According to ML-r²SCAN+rVV10, the RuB₂ (210) (ruthenium diboride structure)–CuZn (110) interface (remark: this method failed a lab check) has a work of separation of 2.9 J/m².
At the ML-r²SCAN+rVV10 level, the LiTaO₃ (112̄0) (lithium niobate structure)–Cd (0001) interface (remark: this method failed a lab check) shows a work of separation of 0.5 J/m².
At the ML-r²SCAN+rVV10 level, the N-terminated Ti₃AlN (001) (antiperovskite structure)–Al (001) interface (remark: this method failed a lab check) shows a work of separation of 2.3 J/m².
At the ML-r²SCAN+rVV10 level, TiN(001) on Ta2O5(110) (B-type pentoxide structure) (remark: this method failed a lab check) shows a work of separation of 1.3 J/m².
At the ML-r²SCAN+rVV10 level, the NbB (111) (CrB structure)–Au (111) interface (remark: this method failed a lab check) shows a work of separation of 3.0 J/m².
According to ML-r²SCAN+rVV10, the Ta-terminated TaB₂ (0001) (aluminium diboride structure)–Sc (0001) interface (remark: this method failed a lab check) has a work of separation of 4.0 J/m².
At the ML-r²SCAN+rVV10 level, the LiGaO₂ (100) (β-NaFeO2 structure)–Cr (110) interface (remark: this method failed a lab check) shows a work of separation of 2.4 J/m².
At the ML-r²SCAN+rVV10 level, Ru(0001) on ZrO2-ended BaZrO3(001) (cubic perovskite structure) (remark: this method failed a lab check) shows a work of separation of 1.4 J/m².
At the ML-r²SCAN+rVV10 level, the BaO (001) (rock salt structure)–Ni (111) interface (remark: this method failed a lab check) shows a work of separation of 1.0 J/m².
According to ML-r²SCAN+rVV10, the Al-terminated LiAlO₂ (101) (γ-LiAlO2 structure)–Pt (111) interface (remark: this method failed a lab check) has a work of separation of 1.5 J/m².
According to ML-r²SCAN+rVV10, Pd(001) on HfO2(100) (polar orthorhombic hafnia structure) (remark: this method failed a lab check) has a work of separation of 1.4 J/m².
According to ML-r²SCAN+rVV10, the NbSi₂ (112̄1) (C40 structure)–Cr (110) interface (remark: this method failed a lab check) has a work of separation of 4.0 J/m².
According to ML-r²SCAN+rVV10, the Mo-terminated Mo₃Si (001) (A15 structure)–Ni (111) interface (remark: this method failed a lab check) has a work of separation of 4.2 J/m².
At the ML-r²SCAN+rVV10 level, the Y₂SiO₅ (001) (X2 oxyorthosilicate structure)–Rh (111) interface (remark: this method failed a lab check) shows a work of separation of 1.2 J/m².
According to ML-r²SCAN+rVV10, K(110) on In2O3(01−12) (corundum structure) (remark: this method failed a lab check) has a work of separation of 1.3 J/m².
At the ML-r²SCAN+rVV10 level, the V₂C (111) (ζ-Fe2N structure)–Zn (0001) interface (remark: this method failed a lab check) shows a work of separation of 2.7 J/m².
According to ML-r²SCAN+rVV10, the MgB₂ (101̄1) (aluminium diboride structure)–TiAl (101) interface (remark: this method failed a lab check) has a work of separation of 3.0 J/m².
At the ML-r²SCAN+rVV10 level, Au(001) on KCl(110) (rock salt structure) (remark: this method failed a lab check) shows a work of separation of 0.4 J/m².
At the ML-r²SCAN+rVV10 level, the LaGaO₃ (120) (orthorhombic perovskite structure)–AgMg (110) interface (remark: this method failed a lab check) shows a work of separation of 1.3 J/m².
According to ML-r²SCAN+rVV10, the LiYF₄ (101) (scheelite structure)–Hf (0001) interface (remark: this method failed a lab check) has a work of separation of 0.9 J/m².
According to ML-r²SCAN+rVV10, the SiO₂ (111) (α-cristobalite structure)–V (110) interface (remark: this method failed a lab check) has a work of separation of 1.8 J/m².
According to ML-r²SCAN+rVV10, the ZrSiO₄ (100) (zircon structure)–Sb (0001) interface (remark: this method failed a lab check) has a work of separation of 0.3 J/m².
At the ML-r²SCAN+rVV10 level, the NaCl (001) (rock salt structure)–Tl (0001) interface (remark: this method failed a lab check) shows a work of separation of 0.3 J/m².
At the ML-r²SCAN+rVV10 level, the ReB₂ (112̄0) (rhenium diboride structure)–Ag (001) interface (remark: this method failed a lab check) shows a work of separation of 2.8 J/m².